Machine-learning estimates, not calculations

| Formula | Symmetry | Case | Method | Migration barrier [eV] |
|---|---|---|---|---|
| InP | F-43m | Bi migration by the interstitial mechanism, zinc-blende, charge +3 | ML-predicted DFT-r2SCAN | 1.38 |
| orthorhombic yttrium fluoride | - | interstitial Hf (Hf_i) diffusion, net charge +4 | estimated DFT-r2SCAN | 2.28 |
| rutile germanium dioxide | - | interstitial Mn (Mn_i) diffusion, net charge +4 | surrogate DFT-r2SCAN | 1.36 |
| tetragonal zirconia | - | vacancy-assisted diffusion of substitutional Al on Zr sites, net charge -5 | estimated DFT-r2SCAN | 2.67 |
| MgO | Fm-3m | As migration by the vacancy mechanism, rock-salt, on O's site, paired with a vacancy of O, charge +1 | ML-estimated DFT-r2SCAN | 3.05 |
| Pt (platinum) | - | vacancy-assisted diffusion of substitutional Cr on Pt sites | ML-estimated DFT-r2SCAN | 1.25 |
| rutile titanium dioxide | - | interstitial Ag (Ag_i) diffusion, triply positive | ML-predicted DFT-r2SCAN | 0.79 |
| AlN | P63mc | Cr migration by the interstitial mechanism, wurtzite, charge +1 | surrogate DFT-HSE06 | 2.1 |
| 4H-silicon carbide | - | vacancy-assisted diffusion of substitutional S on C sites, net charge 0 | surrogate DFT-r2SCAN | 3.74 |
| rhombohedral yttrium oxyfluoride | - | interstitial Au (Au_i) diffusion, singly positive | ML-predicted DFT-r2SCAN | 1.32 |
| Ag (silver) | - | vacancy-assisted diffusion of substitutional Fe on Ag sites | ML-estimated DFT-r2SCAN | 0.58 |
| ZnTe | F-43m | H migration by the interstitial mechanism, zinc-blende, charge +1 | ML-predicted DFT-r2SCAN | 0.5 |
| CdTe (cadmium telluride) | - | vacancy-assisted diffusion of substitutional Si on Cd sites, doubly negative | ML-predicted DFT-HSE06 | 1.73 |
| tetragonal tin monoxide | - | interstitial K (K_i) diffusion, singly positive | ML-DFT-r2SCAN | 0.57 |
| ordered ferroelectric HZO | - | interstitial As (As_i) diffusion, triply positive | ML-estimated DFT-r2SCAN | 2.1 |
| rhombohedral lithium tantalate | - | interstitial H (H_i) diffusion, singly negative | estimated DFT-r2SCAN | 0.72 |
| garnet YAG | - | interstitial I (I_i) diffusion, singly positive | ML-predicted DFT-r2SCAN | 1.04 |
| orthorhombic disilicon dinitride oxide | - | interstitial Ru (Ru_i) diffusion, triply positive | surrogate DFT-r2SCAN | 0.95 |
| Mo (molybdenum) | - | vacancy-assisted diffusion of substitutional In on Mo sites | ML-DFT-r2SCAN | 1.71 |
| rutile tin dioxide | - | interstitial Zr (Zr_i) diffusion, doubly positive | ML-predicted DFT-r2SCAN | 1.5 |
| AlAs (aluminum arsenide) | - | interstitial Ru (Ru_i) diffusion, doubly positive | ML-predicted DFT-r2SCAN | 1.51 |
| β-silicon nitride | - | interstitial Ge (Ge_i) diffusion, net charge +4 | estimated DFT-r2SCAN | 0.47 |
| β-gallium oxide | - | vacancy-assisted diffusion of substitutional Cd on Ga sites, net charge -4 | ML-DFT-r2SCAN | 1.99 |
| SiGe | F-43m | Pd migration by the interstitial mechanism, ordered zinc-blende, charge +1 | ML-DFT-r2SCAN | 0.31 |